NaSrBO3 in P21/c by ML-r²SCAN → refraction index 1.657
TaAg₃O₄ in C2/c, #15 by ML-r²SCAN → refraction index 2.33
Ag7HgSnNb7O24 in R3 by ML-r2SCANh, of the electrons alone, at long wavelengths → refraction index 2.36
CsPbPO4 in Pnma by ML-r2SCAN and r2SCAN+rVV10 → refraction index 1.78
WCu₆Na₂S₇ in P4₃22, #95 by ML-r2SCAN and r2SCAN+rVV10 → refraction index 2.52
Pt₂CsS₃ in R3̄m, #166 by ML-r²SCAN → refraction index 2.65
K₃OI in P6₃/mmc, #194 by ML-r2SCAN and r2SCAN+rVV10 → refraction index 1.72
ZnHfMo₃O₁₂ in R3c, #161 by ML-HSE → refraction index 1.77
Mo₅V₄O₂₅ in I4̄, #82 by ML-r2SCAN+U, of the electrons alone, at long wavelengths → refraction index 2.39
RhCoKF₆ in C2, #5 by ML-r2SCAN+U and HSE06 → refraction index 1.485
Na2SeO3 in C2/m by ML-HSE → refraction index 1.614
CdV2TeN6 in R3 by ML-HSE06, on the structure from r2SCAN+U, of the electrons alone, at long wavelengths → refraction index 3.20